Neural-network predictions for possibly hypothetical materials (not calculations).

1. SnPo (P6₃/mmc), Po/Sn site exchange, charge: 0: ML-r2SCAN meta-GGA E_f (close antisite pair) 1.2 eV
2. Au₂SnMoS₆ (P1): ML-r²SCAN+rVV10 E_form -0.4 eV atom⁻¹
3. TaPtZn₂ (P4/mmm): ML-r2SCAN meta-GGA free-carrier plasma frequency 5.8 eV
4. BaZn₂GaAl (I4mm): ML-PBEsol+SOC room-temperature resistivity 19 uOhm cm
5. Zr₂VN₃(001) slab (Immm): ML-r2SCAN meta-GGA surface energy σ 1.5 J/m²
6. LaPdSn2 (P4/nmm), neutral La vacancy, La-rich: ML-r²SCAN+rVV10 formation energy E_f 4.1 eV
7. La₅Ru₂ (C2/c): ML-r2SCAN meta-GGA predicted energy gap 0.0 eV
8. Ag (Fm3̄m), isolated Mn impurity: ML-r2SCAN meta-GGA solution enthalpy referenced to the pure solute element 0.2 eV
9. Si covered by a-Zr₀.₆Al₀.₄O₁.₈: ML-r²SCAN with hybrid band edges (remark: a learned potential made the glass; this method failed a lab check) CBM of Zr₀.₆Al₀.₄O₁.₈ relative to Si 1.3 eV
10. β-Ga₂O₃(2̄01) with a WN overlayer: ML-r2SCAN meta-GGA interfacial energy γ -1.2 J/m²
11. Y₂Zr₂O₅Se₂ (I4/mmm): ML-DD-RSH-CAM with spin-orbit coupling predicted energy gap 3.2 eV
12. Ba₄Po₃O₁₀ (Fmm2): ML-r2SCAN meta-GGA κ_L (avg., isotopically pure, 300 K, r2SCAN-BTE) 1.0 W/m·K